Learned estimates of DFT results for materials that may not exist.

[ML-r2SCAN and r2SCAN+rVV10] MgP₄ (magnesium tetraphosphide) (space group P2₁/c): ε_∞ = 9.0
[ML-r2SCAN and HSE06] Mg2GaCr3S8 (space group R-3m): ε_∞ = 6.43
[ML-hybrid DFT (HSE06)] KVTeO6 (space group Ima2): ε_∞ = 3.96
[ML-r2SCAN and r2SCAN+rVV10] ordered GeTe₀.₈S₀.₂ (space group Imm2): ε_∞ = 31.7
[ML-r2SCAN and r2SCAN+rVV10] C18H12Ti6O4Mn (space group C2): ε_∞ = 5.40
[ML-DFT (r2SCAN)] IrRhAuSeS4 (space group P-1): ε_∞ = 15.3
[ML-DFT (r2SCAN)] Li4Ti5O12 (space group P-3m1): ε_∞ (r2SCAN) = 4.80
[ML-DFT (r2SCAN)] NaLaP4O12 (space group P21/c): ε_∞ (r2SCAN) = 2.60
[ML-hybrid DFT (HSE06)] BaSrCoO4 (space group P21/m): ε_∞ = 3.65
[ML-DFT (r2SCAN)] BaHgSe₂ (space group R3̄m): ε_∞ (r2SCAN) = 4.29
[ML-hybrid DFT (HSE06)] Hf₂TiSi₂S₇O₂ (space group P6₃/m): ε_∞ = 6.13
[ML-PBE0] ErTcO₅ (space group C222₁): ε_∞ = 3.21
[ML-r2SCAN and HSE06] Cs₃CaHg₂F₉ (space group P1̄): ε_∞ = 2.42
[ML-HSE06, on the structure from r2SCANh] Ti₃SnO₈ (space group Cmmm): HSE06 electronic dielectric constant = 5.44
[ML-DFT (r2SCAN)] Na₈Zn₃BeTi₄O₁₆ (space group Pm): ε_∞ (r2SCAN) = 3.37
[ML-DFT (r2SCAN)] ordered CdSn₄.₅Ge₁.₅S₁₃ (space group P2/c): ε_∞ (r2SCAN) = 6.42
[ML-r2SCAN and r2SCAN+rVV10] Li₃AlAs₂ (space group Ibam): ε_∞ = 7.40
[ML-hybrid DFT (HSE06)] Sr₄FeSO₈ (space group P6̄m2): ε_∞ = 3.36
[ML-hybrid DFT (HSE06)] TlInGa2I4 (space group P2/m): ε_∞ = 7.17
[ML-DFT (r2SCAN)] RbNa2P (space group Pmmn): ε_∞ (r2SCAN) = 5.79
[ML-hybrid DFT (HSE06)] KLi₄Am₆Nb₃O₁₇ (space group C222₁): ε_∞ = 5.64
[ML-HSEsol] LiBC₇ (space group Pnma): ε_∞ = 7.18
[ML-hybrid DFT (HSE06)] CaIn₂Se₄ (space group Cmcm): ε_∞ = 8.4
[ML-B3LYP] C₂GeO₄ (space group R3): ε_∞ = 2.66
[ML-DFT (r2SCAN)] SrMnAl₄Se₈O₂₄ (space group Cm): ε_∞ (r2SCAN) = 3.28
[ML-DFT (r2SCAN)] Ca₃HfSi₂O₉ (space group P2₁/c): ε_∞ = 3.11
[ML-hybrid DFT (HSE06)] CuCdGeO₄ (space group P4₁22): ε_∞ = 4.06
[ML-DFT (r2SCAN)] LiZrTaZnSe₄S₄ (space group I4̄): ε_∞ (r2SCAN) = 7.31
[ML-hybrid DFT (HSE06)] C₁₄H₁₀O₄S₂ (space group P1̄): ε_∞ = 3.19
[ML-hybrid DFT (HSE06)] Hf₂Ni₁₅Bi₁₄O₄₀ (space group P1̄): ε_∞ = 5.58
[ML-hybrid DFT (HSE06)] La₅NdAl₆O₁₈ (space group P321): ε_∞ = 3.99
[ML-r2SCAN+rVV10 and HSE06] Cu(BrO3)(OH) (space group Pnma): ε_∞ = 3.43